Estimates from a network trained on simulations for possibly hypothetical materials (not calculations):

| crystal | method | remark | ε$_{s}$ |
|---|---|---|---|
| amorphous Ta57C35Al8 oxide | ML-r²SCAN | a learned potential made the glass | 12.3 |
| a-Nb$_{0.5}$Si$_{0.38}$W$_{0.12}$O$_{2.37}$ | ML-r²SCAN | a learned potential made the glass | 10.5 |
| a-Al$_{0.54}$Si$_{0.34}$Nb$_{0.12}$O$_{1.79}$ | ML-r²SCAN | a learned potential made the glass | 7.34 |
| a-Ga$_{0.29}$W$_{0.25}$Si$_{0.24}$Sn$_{0.22}$O$_{2.105}$ | ML-r²SCAN | a learned potential made the glass | 8.5 |
| a-Ga$_{0.28}$Si$_{0.15}$Se$_{0.36}$S$_{0.21}$ | ML-r²SCAN | a learned potential made the glass | 9.9 |
| a-Si-H (26 at.% H, balance Si, 2.163 g/cc) | ML-r²SCAN | a learned potential made the glass | 13.5 |
| amorphous silicon strontium yttrium oxynitride (Sr/(Si+Sr+Y) = 0.41, Y/(Si+Sr+Y) = 0.07, N/(N+O) = 0.47) | ML-r²SCAN | a learned potential made the glass | 11.6 |
| amorphous hafnium lanthanum oxynitride (La/(Hf+La) = 0.44, N/(N+O) = 0.6) | ML-r²SCAN | a learned potential made the glass | 25.7 |